Estimated by a model fitted to DFT

formula & theory & remark & W_sep [J m⁻²] \\
\hline
Al-terminated Ti2AlC(0001) covered by Ce(001) & ML-estimated r2SCAN+rVV10 & this method has passed no lab check, and failed one on pairs that react & 2.43 \\